Learned estimates of DFT results for real and hypothetical materials (not calculations)

## Sn6Se5S [C2/m]
ML-r2SCAN+rVV10 results
incompressibility K: 55 GPa

## NbTaP [Pnma, #62]
ML-DFT-r2SCAN results
incompressibility K: 227 GPa

## La2AgGa3Pd4 [P-4m2]
ML-DFT-r2SCAN results
incompressibility K: 103 GPa

## Sc3TiO2N2 [R-3m, #166]
ML-DFT-r2SCAN results
incompressibility K: 215 GPa